CoH11Ni13O6P in P-1 | ML-r2SCAN+rVV10 shifted to the HSE06 gap | predicted blueshift of the absorption onset from the bandgap 0.233 eV
MnRb2Te2 in Ibam | ML-r2SCAN+rVV10 shifted to the HSE06 gap | predicted blueshift of the absorption onset from the bandgap 0.125 eV
KMgO4SnTl in R3c | ML-r2SCAN shifted to the HSE06 gap | predicted blueshift of the absorption onset from the bandgap 0.196 eV
Cs2CuBr7 in I4/mmm | ML-r2SCAN+rVV10 shifted to the HSE06 gap | predicted blueshift of the absorption onset from the bandgap 0.045 eV
C14H15ClN2O in P-1 | ML-r2SCAN+rVV10 shifted to the HSE06 gap | predicted blueshift of the absorption onset from the bandgap 0.057 eV
BaCaCe2O6 in P21/m | ML-r2SCAN shifted to the HSE06 gap | predicted blueshift of the absorption onset from the bandgap 0.166 eV
AgAuCl12Rb2V2 in C2/m | ML-r2SCAN+U+rVV10 shifted to the HSE06 gap | predicted blueshift of the absorption onset from the bandgap 0.044 eV
C16H14FNO in P21 | ML-r2SCAN+rVV10 shifted to the HSE06 gap | predicted blueshift of the absorption onset from the bandgap 0.046 eV
PbS4Te in P2/m | ML-r2SCAN+rVV10 shifted to the HSE06 gap | predicted blueshift of the absorption onset from the bandgap 0.466 eV
Co2CrF6 in P21/c | ML-r2SCAN+U shifted to the HSE06 gap | predicted blueshift of the absorption onset from the bandgap 0.182 eV
In11K6Np3Rb4S23 in Cc | ML-r2SCAN shifted to the HSE06 gap with spin–orbit coupling | predicted blueshift of the absorption onset from the bandgap 0.121 eV
Cl6K2Sn in P21/c | ML-r2SCAN+rVV10 shifted to the HSE06 gap | predicted blueshift of the absorption onset from the bandgap 0.238 eV
RbSrSbCl6 in R3 | ML-r2SCAN shifted to the HSE06 gap with spin–orbit coupling | predicted blueshift of the absorption onset from the bandgap 0.000 eV
Ga6H4C2S9O in P-1 | ML-r2SCAN+rVV10 shifted to the HSE06 gap | predicted blueshift of the absorption onset from the bandgap 0.299 eV
BaP12Si7 in R-3 | ML-r2SCAN shifted to the HSE06 gap | predicted blueshift of the absorption onset from the bandgap 0.274 eV
CaCl4Rb2 in I4/mmm | ML-r2SCAN+rVV10 shifted to the HSE06 gap | predicted blueshift of the absorption onset from the bandgap 0.169 eV
Pb2Se4Si in P21/m | ML-r2SCAN+rVV10 shifted to the HSE06 gap | predicted blueshift of the absorption onset from the bandgap 0.395 eV
CoCsF6Ga in P-31c | ML-r2SCAN+U shifted to the HSE06 gap | predicted blueshift of the absorption onset from the bandgap 2.072 eV
Br5LiU in C2/c | ML-r2SCAN+U shifted to the HSE06 gap | predicted blueshift of the absorption onset from the bandgap 0.300 eV
Br6MgNaY in P-31c | ML-r2SCAN+rVV10 shifted to the HSE06 gap | predicted blueshift of the absorption onset from the bandgap 0.128 eV
weberite-type NbNd3O7 in Cmcm | ML-r2SCAN shifted to the HSE06 gap (remark: 4f levels left out) | predicted blueshift of the absorption onset from the bandgap 0.317 eV
Br8RbTl3 in C2/m | ML-r2SCAN shifted to the HSE06 gap with spin–orbit coupling | predicted blueshift of the absorption onset from the bandgap 0.112 eV
C16H13BrO2Sn in P-1 | ML-r2SCAN+rVV10 shifted to the HSE06 gap | predicted blueshift of the absorption onset from the bandgap 0.054 eV
RhSbSe in Pca21 | ML-r2SCAN shifted to the HSE06 gap | predicted blueshift of the absorption onset from the bandgap 0.429 eV